Neural-network predictions for possibly hypothetical materials

| compound | space group | functional | average linear thermal expansivity at room temperature [ppm/K] |
|---|---|---|---|
| GeMo<sub>2</sub>N<sub>4</sub> | P-6 | ML-r²SCAN | 5 |